Surrogate-model predictions

Calculations on the cubic MgCu2(100)/rhombohedral Sb2TeSe2(0001) interface with ML-predicted r2SCAN+rVV10 (remark: this method failed a lab check: work of separation) yield a work of separation of 1.45 J/m².

With ML-predicted r2SCAN+rVV10, we obtain for Pm-3m YPt3(100) on I4/mcm Fe2B(101) a work of separation of 4.04 J/m².

With ML-predicted r2SCAN+rVV10, we obtain for the Ca(001)/bixbyite-type Sc2O3(110) interface (remark: this method failed a lab check: a work of adhesion's change between two substrates) a work of separation of 1.2 J/m².

Calculations on the cubic ThTe(110)/tetragonal Th2N2Te(103) interface with ML-predicted r2SCAN+rVV10 (remark: this method failed a lab check: work of separation) yield a work of separation of 1.07 J/m².

Calculations on the cubic SrTiO3(100)/tetragonal GeO2(100) interface with ML-predicted r2SCAN+rVV10 yield a work of separation of 0.88 J/m².

Calculations on the cubic BaS(100)/cubic TaRuSb(110) interface with ML-predicted r2SCAN+rVV10 yield a work of separation of 0.95 J/m².

Calculations on the orthorhombic Y3Ge4(001)/orthorhombic Fe3Al2Si4(001) interface with ML-predicted r2SCAN+rVV10 yield a work of separation of 2.65 J/m².

With ML-predicted r2SCAN+rVV10, we obtain for the tetragonal V8N(100)/tetragonal ThCl4(001) interface (remark: this method failed a lab check: work of separation) a work of separation of 1.28 J/m².